| Crystal | Space group | Case | Functional | Remark | Result |
|---|---|---|---|---|---|
| V5Al4 | I4/mmm | (110) surface | ML-DFT (r2SCAN) | - | r2SCAN-calculated hydrogen adsorption energy ΔE_H -1.01 eV |
| LaPd2In3 | P6/mmm | - | ML-DFT (r2SCAN) | without LO-TO splitting | top zone-centre optical mode 191 cm-1 |
| Ti15Mn5Sn9Ir(0 1 0) | C2/m | - | ML-r2SCAN+rVV10 | - | E_vac − EF 4.44 eV |
| Ti6Cu3Si2Ge | Amm2 | - | ML-DFT (r2SCAN) | - | estimated band gap Eg 0.00 eV |